Properties predicted by machine learning for real and hypothetical materials:

Compound, Functional, Result
MgBe₂N₂ (0001) [P-3m1]/CaAgP (0001) [P-62m] interface, ML-r²SCAN+rVV10 with HSE06 band edges, VBM of MgBe₂N₂ relative to CaAgP -3.06 eV
BaSe (100) [Fm-3m]/ZnGa₂Te₄ (100) [I-4] interface, ML-r²SCAN+rVV10 with HSE06 band edges, VBM of BaSe relative to ZnGa₂Te₄ 0.59 eV